Machine-learning estimates, not calculations

Q: What does ML-estimated r2SCAN meta-GGA give for diffusion of the As_O-V_O complex in rhombohedral lithium tantalate (charge state -1)?
A: The migration barrier is 3.61 eV.

Task: estimate the ML-predicted r2SCAN meta-GGA result for diffusion of the Sr_Si-V_Si complex in C54 titanium disilicide.
Answer: migration barrier 1.93 eV

Q: What does ML-estimated r2SCAN meta-GGA give for diffusion of the Cl_N-V_N complex in wurtzite gallium(III) nitride (charge state +3)?
A: The migration barrier is 3.9 eV.

Task: estimate the ML-predicted r2SCAN meta-GGA result for diffusion of the Se_S-V_S complex in zinc blende ZnS (charge state 0).
Answer: migration barrier 2.69 eV

Q: What does estimated HSE06 hybrid DFT give for interstitial copper diffusion in bixbyite yttrium(III) oxide (charge state 0)?
A: The migration barrier is 0.72 eV.

Task: estimate the ML-r2SCAN meta-GGA result for F migration by the vacancy mechanism in NiSi2 (space group Fm-3m) (fluorite-type, on Ni's site, paired with a vacancy of Ni).
Answer: migration barrier 2.77 eV

Task: estimate the surrogate r2SCAN meta-GGA result for diffusion of the B_Ru-V_Ru complex in hcp ruthenium metal.
Answer: migration barrier 1.6 eV

Q: What does estimated r2SCAN meta-GGA give for interstitial arsenic diffusion in wurtzite zinc(II) oxide (charge state -1)?
A: The migration barrier is 0.92 eV.

Q: What does ML-HSE06 hybrid DFT give for interstitial antimony diffusion in β-silicon nitride (charge state -1)?
A: The migration barrier is 0.32 eV.

Q: What does ML-predicted r2SCAN meta-GGA give for interstitial silver diffusion in rutile titania (charge state +3)?
A: The migration barrier is 0.76 eV.

Task: estimate the estimated r2SCAN meta-GGA result for diffusion of the Hf_C-V_C complex in 4H-silicon carbide (charge state +4).
Answer: migration barrier 4.67 eV

Task: estimate the ML-estimated r2SCAN meta-GGA result for interstitial rhenium diffusion in bulk 2H-tungsten diselenide (charge state 0).
Answer: migration barrier 1.51 eV

Task: estimate the ML-HSE06 hybrid DFT result for interstitial beryllium diffusion in zinc blende gallium antimonide (charge state +2).
Answer: migration barrier 0.53 eV

Task: estimate the ML-predicted r2SCAN meta-GGA result for interstitial platinum diffusion in rutile stannic oxide (charge state +4).
Answer: migration barrier 1.46 eV

Q: What does surrogate HSE06 hybrid DFT give for diffusion of the F_As-V_As complex in zinc blende aluminum arsenide (charge state +3)?
A: The migration barrier is 2.32 eV.

Q: What does ML-HSE06 hybrid DFT give for interstitial antimony diffusion in tetragonal zirconium oxide (charge state -1)?
A: The migration barrier is 0.91 eV.

Task: estimate the ML-r2SCAN meta-GGA result for diffusion of the Br_C-V_C complex in diamond-cubic carbon (charge state +1).
Answer: migration barrier 9.53 eV

Task: estimate the ML-estimated r2SCAN meta-GGA result for vanadium migration by the vacancy mechanism in Pt (space group Fm-3m) (fcc, on Pt's site, paired with a vacancy of Pt).
Answer: migration barrier 1.26 eV

Q: What does surrogate r2SCAN meta-GGA give for interstitial phosphorus diffusion in θ-aluminium oxide (charge state +1)?
A: The migration barrier is 0.7 eV.

Task: estimate the surrogate r2SCAN meta-GGA result for interstitial ruthenium diffusion in diamond-cubic germanium (charge state +1).
Answer: migration barrier 0.53 eV

Task: estimate the ML-HSE06 hybrid DFT result for interstitial gallium diffusion in zircon-type ZrSiO4 (charge state +1).
Answer: migration barrier 0.24 eV

Q: What does ML-estimated r2SCAN meta-GGA give for Bi migration by the interstitial mechanism in ZnTe (space group F-43m) (zinc-blende, charge +3)?
A: The migration barrier is 1.31 eV.

Task: estimate the surrogate HSE06 hybrid DFT result for diffusion of the S_O-V_O complex in rutile germanium oxide (charge state 0).
Answer: migration barrier 3.85 eV

Task: estimate the estimated r2SCAN meta-GGA result for interstitial zirconium diffusion in ordered zinc blende SiGe (charge state +4).
Answer: migration barrier 2.01 eV

Q: What does surrogate r2SCAN meta-GGA give for W migration by the interstitial mechanism in YF3 (space group Pnma) (orthorhombic, charge +6)?
A: The migration barrier is 2.71 eV.

Task: estimate the ML-predicted r2SCAN meta-GGA result for diffusion of the Cl_O-V_O complex in wurtzite beryllia (charge state +3).
Answer: migration barrier 2.79 eV

Q: What does surrogate r2SCAN meta-GGA give for diffusion of the Fe_Si-V_Si complex in diamond-cubic silicon (charge state 0)?
A: The migration barrier is 1.3 eV.

Task: estimate the ML-r2SCAN meta-GGA result for Te migration by the vacancy mechanism in Al (space group Fm-3m) (fcc, on Al's site, paired with a vacancy of Al).
Answer: migration barrier 0.93 eV

Task: estimate the surrogate r2SCAN meta-GGA result for interstitial nitrogen diffusion in zinc blende indium(III) phosphide (charge state +2).
Answer: migration barrier 1.56 eV

Q: What does estimated r2SCAN meta-GGA give for diffusion of the Br_C-V_C complex in rock salt tantalum monocarbide?
A: The migration barrier is 4.98 eV.

Task: estimate the surrogate r2SCAN meta-GGA result for Ta migration by the interstitial mechanism in WS2 (space group P63/mmc) (bulk 2H, charge +2).
Answer: migration barrier 1.53 eV

Q: What does surrogate HSE06 hybrid DFT give for Pt migration by the interstitial mechanism in ZnSe (space group F-43m) (zinc-blende, charge +2)?
A: The migration barrier is 0.83 eV.